These calculated values have been blurred a little, so none is exact

Within approximate HSE06, C at a site normally held by O in the first coordination shell of C substituting for O in monoclinic ZrO2 (remark: a level of C_O–C_O may be missing) is found to have a neutral complex dissociation energy of 5.09 eV.